# ML estimates for possibly hypothetical materials (not first-principles results)

Calculations on Mo2C(010) (Pbcn) deposited on SrSn(010) (Cmcm) with ML-r2SCAN+rVV10 (remark: this method failed a lab check) yield an interfacial work of separation of 1.88 J/m^2.
Calculations on a beryllium monovacancy in BaBe2Si2O7 (Pmn21) with ML-r2SCAN with HSE06 band edges (remark: further charges may be stable) yield an E(0/-) - E_VBM of 1.93 eV.
Calculations on amorphous Si12Te45Se43 with ML-r2SCAN+rVV10 (remark: a learned potential made the glass) yield a gravimetric density of 4.69 g/cc.
Calculations on NaSbO3/Ba0.5Sr0.5Zr0.5Ge0.5O3 on La0.5Y0.5ScO3(001) with an ML model of a dielectric-dependent hybrid+SOC (remark: this method failed a lab check) yield an electron barrier from NaSbO3 into Ba0.5Sr0.5Zr0.5Ge0.5O3 of 3.71 eV.
Calculations on MgGa2Se4 (Pnnm) with ML-r2SCAN+rVV10 yield an elastic shear modulus of 24.0 GPa.
Calculations on a nickel interstitial defect in AgPtO2 (P2/m) with ML-DD-RSH-CAM (remark: further charges may be stable) yield an E(0/-) - E_VBM of 1.99 eV.
Calculations on amorphous Si50P31O19 oxynitride with 42% N with ML-r2SCAN+rVV10 (remark: a learned potential made the glass) yield a formation energy per atom of -1.97 eV/atom.
With ML-r2SCAN+rVV10, we obtain for BaAgSb(10-10) (P63/mmc) deposited on NaLuS2(10-14) (R-3m) (remark: this method failed a lab check) an interfacial work of separation of 0.43 J/m^2.
With ML-HSE, we obtain for amorphous 31.6Al2O3-52.6MgO-15.8GeO2 (mol%) (remark: a learned potential made the glass) a predicted Eg (with band tails) of 4.75 eV.
Calculations on RbNaLiTlF6 (P21) with ML-r²SCAN yield a predicted band gap Eg of 4.09 eV.
Calculations on CuAlO2(10-10) (P63/mmc) deposited on LaS(100) (Fm-3m) with ML-r2SCAN+rVV10 (remark: this method failed a lab check) yield an interfacial work of separation of 1.07 J/m^2.
Calculations on amorphous Ge38Si9Se21Te32 with ML-r2SCAN+D3 (remark: a learned potential made the glass) yield a formation energy per atom of -0.03 eV/atom.
Calculations on CaSr2Ti2O7 (I4/mmm) with ML-r²SCAN yield a bulk modulus K of 158 GPa.
With ML-r2SCAN+rVV10, we obtain for PbHfCl6 (P-31c) a me* of 4.2 m_0.
With ML-r2SCAN+rVV10, we obtain for amorphous As29In10Se61 (remark: a learned potential made the glass) a formation energy per atom of -0.16 eV/atom.
With ML-r2SCAN+rVV10, we obtain for amorphous Ge27Sb8Se65 (remark: a learned potential made the glass) a gravimetric density of 4.35 g/cc.
With ML-r2SCAN+rVV10 with HSE06 band edges, we obtain for ThCu2P2(0001) (P-3m1) on top of TbN(100) (Fm-3m), fit 2 (remark: 4f levels left out) a hole barrier from ThCu2P2 into TbN of 0.29 eV.
With an ML model of the study of adsorption in HSE06+D4 (starting from r2SCAN's structures), we obtain for the MgCuAl3(012) surface (Pmma) a H adsorption energy (HSE06+D4) of -0.32 eV.
With ML-r²SCAN, we obtain for Mg4Cd3Se2S5 (I-4m2) a r2SCAN high-frequency relative permittivity of 4.59.
With ML-r²SCAN, we obtain for Ca2In2IClO12 (P-31c) (remark: without LO-TO splitting) a highest phonon wavenumber at q = 0 (without LO–TO splitting) of 811 cm^-1.
With ML-r2SCAN+rVV10, we obtain for CuZn(110) on a SrHfO3(001) substrate (remark: this method failed a lab check) an interfacial work of separation of 1.12 J/m^2.
With an ML model of a learned potential, we obtain for amorphous Si63Sc20Ta17 oxide a specific mass of 3.33 g/cc.
Calculations on a pair of Y_Ni and Ni_Y antisite defects in Y3NiZn (Fmmm) (charge: 0) with ML-r²SCAN yield a total energy change on exchanging the positions of two nearby atoms of 2.48 eV.
With ML-r2SCAN with HSE06 band edges, we obtain for P on S's site in MgZn3S4 (I-42m) (in the growth that favours it most) (remark: further charges may be stable) a formation energy with the Fermi level at midgap of 0.97 eV.